compound, method, remark, hole barrier from the first layer into the second [eV]
AlGaP (18.75% Al)–AlGaAs (37.5% Al) heterointerface on a (001) GaAs substrate, ML-HSE06+SOC, this method failed a lab check, -0.19
InAlP (56.25% In)–In0.6875Al0.25Ga0.0625As heterointerface on a (001) In0.6875Al0.3125P substrate, ML-HSE06+SOC, this method failed a lab check, -0.69
GaAsP (56.25% P)–In0.125Al0.875As0.9375Sb0.0625 heterointerface on a (001) GaAs substrate, ML-HSE06+SOC, this method failed a lab check, 0.13
In0.5Al0.5As0.1875P0.8125–zinc selenide heterointerface on a (110) GaAs substrate, ML-HSE06+SOC, this method failed a lab check, 0.42
ZnCdSe (37.5% Zn)–In0.4375Al0.125Ga0.4375As heterointerface on a (001) InP substrate, ML-HSE06+SOC, this method failed a lab check, -0.77
AlP0.875Sb0.125/AlAs0.3125P0.6875 on InP(110), ML-HSE06+SOC, this method failed a lab check, 0.21
aluminum antimonide–aluminum antimonide heterointerface on a (110) GaSb substrate, ML-HSE06+SOC, this method failed a lab check, 0.00
Si0.09375Ge0.90625/GaAs0.0625P0.8125Sb0.125 on GaAs(110), ML-HSE06+SOC, this method failed a lab check, 0.59